Within ML-DFT (r2SCAN), the (2 1 0) facet of manganese iron sulfide Mn₃FeS₄ in P-43m is found to have an average surface stress (f_xx + f_yy)/2 (positive in tension) of 0.1 N/m.
The (11-20) facet of magnesium cobalt rhodium oxide Mg₃CoRhO₆ in R-3c was studied in ML-DFT (r2SCAN), where its average surface stress (f_xx + f_yy)/2 (positive in tension) equals 0.6 N/m.